Learned estimates of DFT results for possibly hypothetical materials.

ML-r2SCAN+rVV10 gives a LaPt$_{2}$(110)/TiO$_{2}$(100) [P4$_{2}$/mnm] stack (remark: this method failed a lab check) an ideal work of separation (W$_{sep}$) of 1.73 J m⁻².